Approximate values from a learned model for known or invented materials

1. Bi$_{3}$CuTi$_{5}$ (space group P6$_{3}$/mcm, #193), (0001) surface plane: ML-r²SCAN+rVV10 work function 3.6 eV
2. C$_{2}$CoN$_{7}$Sr$_{6}$ (space group P2$_{1}$2$_{1}$2, #18): ML-r²SCAN bulk modulus 62 GPa
3. 1L WS$_{2}$/TiS$_{2}$ interface: ML-r²SCAN+rVV10 with HSE06 band edges (remark: this method failed a lab check) electron barrier 1.9 eV
4. F$_{6}$IrNi (space group P$\bar{3}$1c, #163): ML-r²SCAN+U electron effective mass 18 electron masses